Surrogate-model predictions

Crystal  Space group  System  Method  Result
alpha-quartz SiO2  P3221  Lu on Si's site next to P on O's site  estimated HSE06  binding energy of the complex for Lu(Si)^• + P(O)^••• ⇌ (Lu(Si)-P(O))^•••• (energy released on pairing) 5.75 eV
beta-Ga2O3  C2/m  P on Ga's site next to interstitial O  ML-predicted HSE06  binding energy of the complex for Fermi level in the middle of the gap (energy released on pairing) 0.29 eV
3C-GaP  -  germanium-for-gallium substitution complexed with a sulfur-for-phosphorus substitution  estimated HSE06  binding energy of the complex for neutral defects (energy released on pairing) 0.23 eV
4H-CSi  -  beryllium-for-silicon substitution complexed with a vanadium-for-silicon substitution  ML-predicted HSE06  binding energy of the complex for Fermi level at the conduction band minimum (energy released on pairing) -0.84 eV
theta-Al2O3  C2/m  iodine-for-oxygen substitution complexed with an oxygen vacancy  ML-HSE06  binding energy of the complex for I(O)^• + V(O)^× ⇌ (I(O)-V(O))^• (energy released on pairing) 0.91 eV
monoclinic O2Zr  P21/c  beryllium-for-zirconium substitution complexed with a calcium-for-zirconium substitution  estimated HSE06  binding energy of the complex for Be(Zr)^× + Ca(Zr)^× ⇌ (Be(Zr)-Ca(Zr))^× (energy released on pairing) 1.54 eV
wurtzite AlN  -  magnesium-for-aluminum substitution complexed with a tin-for-aluminum substitution  ML-predicted HSE06  binding energy of the complex for neutral defects (energy released on pairing) 4.58 eV
zinc-blende AlAs  F-43m  F on As's site next to Ti on Al's site  ML-HSE06  binding energy of the complex for Fermi level in the middle of the gap (energy released on pairing) 1.01 eV
2H-Se2W  P63/mmc  iron-for-tungsten substitution complexed with a titanium-for-tungsten substitution  ML-HSE06  binding energy of the complex for Fe(W)^× + Ti(W)′′ ⇌ (Fe(W)-Ti(W))′′ (energy released on pairing) -0.08 eV
diamond cubic Si  Fd-3m  interstitial Co next to interstitial vanadium (V, which isn't a vacancy)  ML-estimated HSE06  binding energy of the complex for Fermi level in the middle of the gap (energy released on pairing) 0.18 eV
monoclinic HfO2  P21/c  lanthanum-for-hafnium substitution complexed with interstitial oxygen  ML-HSE06  binding energy of the complex for Fermi level at the conduction band minimum (energy released on pairing) 0.17 eV
C  Fd-3m  iron at an interstitial site complexed with iron at an interstitial site  ML-HSE06  binding energy of the complex for Fe(i)′ + Fe(i)^× ⇌ (Fe(i)-Fe(i))′ (energy released on pairing) 2.04 eV